monolayer GaTe on Rh(110) by ML-r2SCAN+rVV10 -> work per unit area to rigidly separate the interface 1.67 J m⁻²
SnS monolayer contacted by Pb(111) by ML-r2SCAN+rVV10 -> work per unit area to rigidly separate the interface 0.47 J m⁻²
WSi2N4 monolayer contacted by TaC(100) by ML-r2SCAN+rVV10 -> work per unit area to rigidly separate the interface 0.44 J m⁻²
monolayer HfSe2 on Mg(10-10) by ML-r2SCAN+rVV10 -> work per unit area to rigidly separate the interface 0.64 J m⁻²
MoSe2 monolayer contacted by Cu3Au(111) by ML-r2SCAN+rVV10 -> work per unit area to rigidly separate the interface 0.79 J m⁻²
WSe2 monolayer contacted by Ag(110) by ML-r2SCAN+rVV10 -> work per unit area to rigidly separate the interface 0.69 J m⁻²
Bi2Te3 monolayer contacted by Mo(100) by ML-r2SCAN+rVV10 -> work per unit area to rigidly separate the interface 3.90 J m⁻²
α-In2Se3 monolayer (octahedral In down) contacted by ZrC(100) by ML-r2SCAN+rVV10 -> work per unit area to rigidly separate the interface 0.70 J m⁻²
BiOCl monolayer contacted by In(001) by ML-r2SCAN+rVV10 -> work per unit area to rigidly separate the interface 0.27 J m⁻²
GaS monolayer contacted by Cu(111) by ML-r2SCAN+rVV10 -> work per unit area to rigidly separate the interface 0.61 J m⁻²
PtSe2 monolayer contacted by NbS2 by ML-r2SCAN+rVV10 -> work per unit area to rigidly separate the interface 0.32 J m⁻²
BiOCl monolayer contacted by VN(100) by ML-r2SCAN+rVV10 -> work per unit area to rigidly separate the interface 0.42 J m⁻²
phosphorene monolayer contacted by CoSi2(110) by ML-r2SCAN+rVV10 -> work per unit area to rigidly separate the interface 1.93 J m⁻²
TiS3 monolayer contacted by VS2 by ML-r2SCAN+rVV10 -> work per unit area to rigidly separate the interface 0.31 J m⁻²
α-In2Se3 monolayer (octahedral In down) contacted by 1T-TaS2 by ML-r2SCAN+rVV10 -> work per unit area to rigidly separate the interface 0.26 J m⁻²
WSSe monolayer (Se side down) contacted by Zr(10-10) by ML-r2SCAN+rVV10 -> work per unit area to rigidly separate the interface 1.44 J m⁻²
SnS2 monolayer contacted by Ag(111) by ML-r2SCAN+rVV10 -> work per unit area to rigidly separate the interface 0.88 J m⁻²
PtTe2 monolayer contacted by Pt(110) by ML-r2SCAN+rVV10 -> work per unit area to rigidly separate the interface 2.17 J m⁻²
Bi2Se3 monolayer contacted by Rh(100) by ML-r2SCAN+rVV10 -> work per unit area to rigidly separate the interface 3.67 J m⁻²
monolayer MoTe2 on Bi(0001) by ML-r2SCAN+rVV10 -> work per unit area to rigidly separate the interface 0.30 J m⁻²
WSi2N4 monolayer contacted by RuAl(110) by ML-r2SCAN+rVV10 -> work per unit area to rigidly separate the interface 0.41 J m⁻²
WSSe monolayer (Se side down) contacted by Mo(110) by ML-r2SCAN+rVV10 -> work per unit area to rigidly separate the interface 1.35 J m⁻²
PbI2 monolayer contacted by Hf(0001) by ML-r2SCAN+rVV10 -> work per unit area to rigidly separate the interface 2.65 J m⁻²
h-BN monolayer contacted by Mo(110) by ML-r2SCAN+rVV10 -> work per unit area to rigidly separate the interface 1.35 J m⁻²